Task: estimate the ML-r²SCAN result for orthorhombic Nb<sub>4</sub>BeC<sub>2</sub>(100) surface in #63.
Answer: work function 3.77 eV

Q: What does ML-r²SCAN give for orthorhombic Ho<sub>4</sub>CdS<sub>2</sub>(110) surface in #63?
A: The work function is 3.05 eV.

Q: What does ML-DD-r²SCANH with spin-orbit coupling give for monoclinic Rb<sub>2</sub>Ca<sub>2</sub>NpO<sub>6</sub> in #12?
A: The predicted band gap is 5.66 eV.

Task: estimate the ML-r²SCAN result for monoclinic Gd(SH)<sub>2</sub>Cl in #11.
Answer: electronic permittivity by r2SCAN 4.29